Rough figures, taken from calculations and perturbed at random

Formula; Case; Functional; Remark; Result
m-hafnium(IV) oxide; La on the Hf site complexed with Ta on the Hf site (La_{Hf}–Ta_{Hf}); approximate HSE; -; binding energy (positive if they attract) (La_Hf(0) + Ta_Hf(+1) → La_Hf–Ta_Hf(+1)) 0.22 eV
zinc-blende Si0.5Ge0.5; F interstitial complexed with a H interstitial (F_{i}–H_{i}), ordered alloy; approximate HSE; F_i can rearrange into a lower defect; binding energy (positive if they attract) (Fermi level at the conduction band's bottom) 0.28 eV